Rough figures, taken from calculations and perturbed at random

crystal & case & method & remark & (+2/0) transition level below the conduction band [eV] \\
\hline
baddeleyite-type HfO$_2$ & Lu–Sr complex ($\mathrm{Lu_{Hf}}$–$\mathrm{Sr_{Hf}}$) & approximate HSE06 hybrid DFT & the host may rearrange around Lu_Hf–Sr_Hf(+2); the host may rearrange around Lu_Hf–Sr_Hf(0) & 5.56 \\